Machine-learning estimates, not calculations

Compound; Theory; Interface separation energy [J m-2]
Fd-3m LaNi2(100) on Cmcm VB(010); surrogate r2SCAN+rVV10; 4.02